Compound, Space group, Case, Functional, Remark, Result
monoclinic CaGa₄O₇(110)/orthorhombic MgTe₂O₅(010), -, -, ML-r2SCAN+rVV10 with HSE06 band edges, -, hole barrier from the film into the substrate -1.85 eV
PuZrSn₁₄O₃₂, I422, -, ML-r²SCAN, -, conduction-band effective mass 6.3 m₀
(011)-oriented GdIrO₃ surface, Cmcm, from the bulk band edges, ML-r2SCAN+rVV10, -, IP 4.99 eV
Sr3Y2P4, C2/c, -, ML-r²SCAN, -, "lattice contribution to the thermal conductivity at 300 K (directional average, single isotope per element, r2SCAN + BTE) 1.82 W m-1 K-1"
"film of crystalline WZrC₂ on a-HfO₂, with 7 O/nm² at the interface", -, -, ML-r²SCAN, a learned potential made the glass, work of separation W_sep without relaxation 2.52 J m⁻²
SrMgSi₂P₄, I-4, -, ML-r2SCAN and r2SCAN+rVV10, -, static relative permittivity 14.7
a-Sn-Ga-Zn-O (cation ratio Sn:Ga:Zn = 65:24:11), -, -, ML-r²SCAN, a learned potential made the glass, static relative permittivity εr 14.0
Rb₂CdNiF₆, Fm-3m, -, ML-r2SCAN+U, -, conduction-band effective mass 0.51 m₀
Si₁₋ₓGeₓ (x = 0.90625)/Si₁₋ₓGeₓ (x = 0.375) heterojunction on a (001) GaAs substrate, -, -, ML-HSE06 with spin–orbit coupling, this method failed a lab check, electron barrier from the first layer into the second layer -0.41 eV
PdPt₈Al₂, C2/m, -, ML-r²SCAN, -, K0 235 GPa
HfNb₄SiGe₄, I4/mmm, -, ML-r²SCAN, -, resistivity ρ at 300 K 51 μΩ-cm
amorphous SiO2/HfO2 with an oxide layer of 75% Ga and 25% Y, -, -, ML-r²SCAN, a learned potential made the glass; this method failed a lab check; the HfO2 is largely crystalline, Vt shift -0.034 V